Provenance: each value below was estimated by a machine-learned model emulating the named method, and none was calculated or measured. Some random noise has been added.

The interstitial binding energy (relative to the existing neutral cluster and a distant neutral interstitial, positive if bound) obtained with ML-HSE06 for an interstitial C atom bound to a monovacancy with four Be substituted in its first shell in Si (Fd-3m) is 2.44 eV.
The ML-HSE06 data give the neutral-pair binding energy (positive when the pair is more stable than its separate neutral parts) for Ca at a site normally held by Ge immediately neighbouring a single Ni atom replacing Ge in SiGe, ordered as zinc blende (the real alloy is random) as 0.9 eV.
The short answer is that the ML-HSE06 binding energy (energy released when two neutral defects form a neutral pair) for the nearest-neighbour pair of a single S atom replacing Si and one Ti atom in place of a host Si atom in silicon is 1.8 eV.
Method: ML-HSE06; property: binding energy (drop in energy from two distant neutral defects to one neutral pair); structure: Sb occupying one Ge site and the Zr_i defect on neighbouring sites in Ge; value: 0.49 eV.
